Estimated by a model fitted to DFT

Task: estimate the ML-predicted r2SCAN+rVV10 result for thallium(0001) in contact with hafnium silicate (100) (zircon type) (remark: this method failed a lab check: a work of adhesion's change between two substrates).
Answer: work of separation 0.5 J/m2

Q: What does ML-predicted r2SCAN+rVV10 give for the niobium disilicide (101̄0)/mercuric fluoride (110) interface (remark: this method failed a lab check: work of separation)?
A: The work of separation is 3.5 J/m2.